melt-quenched amorphous 38.1In₂O₃-50.7SnO₂-11.2Ga₂O₃ (mol%) by ML-r²SCAN+rVV10 (remark: a learned potential made the glass) → ρ 6.6 g/cm³
melt-quenched amorphous 79.5SnO₂-20.5In₂O₃ (mol%) by ML-r²SCAN+rVV10 (remark: a learned potential made the glass) → ρ 6.7 g/cm³
melt-quenched amorphous 69.3SiO₂-13.6Ta₂O₅-17CaO (mol%) by ML-r²SCAN+rVV10 (remark: a learned potential made the glass) → ρ 3.8 g/cm³
melt-quenched amorphous 50.8TiO₂-43.4HfO₂-5.8Y₂O₃ (mol%) by ML-r²SCAN+rVV10 (remark: a learned potential made the glass) → ρ 6.5 g/cm³